Formula & Symmetry & Method & Resistivity ρ at 300 K [micro-ohm cm] \\
\hline
Li$_2$Ta$_{18}$Ge$_4$Bi$_3$P & P1 & ML-DFT-r2SCAN & 118 \\
OsRh$_3$Be$_{16}$Al$_4$ & P$\bar{4}$3m & ML-DFT-PBEsol & 19.9 \\
Mg$_2$Rh$_{21}$B$_6$ & Fm$\bar{3}$m & ML-DFT-r2SCAN & 36.3 \\
MgHfCu$_4$ & Immm & ML-DFT-r2SCAN & 16.5 \\
Hf$_4$Al$_9$Te$_6$N$_2$ & R$\bar{3}$m & ML-DFT-r2SCAN & 62 \\
Ti$_2$WC$_3$ & P$\bar{3}$m1 & ML-DFT-PBEsol & 28.2 \\
Ti$_3$As & Pnma & ML-DFT-PBEsol & 167 \\
Ni$_2$FeS$_3$ & Imm2 & ML-DFT-r2SCAN & 54 \\
Zr$_2$InSn$_2$ & P4$_2$/mcm & ML-DFT-r2SCAN & 43.6 \\
Pd$_3$BeAl$_2$ & Cmmm & ML-DFT-r2SCAN & 10.4 \\
Nd$_6$Sn$_3$O$_2$ & I4/mmm & ML-DFT-r2SCAN & 76 \\
Gd$_4$In$_4$IrRh$_3$ & P1 & ML-DFT-r2SCAN & 73 \\
Ta$_2$Ti$_{16}$Si$_{14}$SbPt$_7$ & P$\bar{1}$ & ML-PBEsol with spin–orbit coupling & 112 \\
Co2B & I4/mcm & ML-DFT-r2SCAN & 15.3 \\
Mg$_5$AgIn$_2$ & Imm2 & ML-DFT-r2SCAN & 10.6 \\
Y$_3$Lu$_2$Mg$_2$V$_3$Co$_{13}$ & R$\bar{3}$m & ML-PBEsol with spin–orbit coupling & 73 \\
Au$_6$ZnSi & Amm2 & ML-DFT-r2SCAN & 18.6 \\
BaSr$_2$In$_6$ & P6/mmm & ML-DFT-r2SCAN & 56 \\
YPtSb & P63mc & ML-DFT-r2SCAN & 56 \\
CsIn$_2$SbAs & Pmmn & ML-DFT-PBEsol & 43.6 \\
Hf3Ta9Al12Zn4 & P-62m & ML-DFT-r2SCAN & 56 \\
Ni$_5$Rh$_2$Cu$_2$ & C2/m & ML-DFT-r2SCAN & 7.7 \\
Tb$_2$PdPb$_4$ & P$\bar{4}$m2 & ML-DFT-r2SCAN & 40.5 \\
Sc$_2$Pd$_9$Cu & P4/mmm & ML-DFT-r2SCAN & 20.4 \\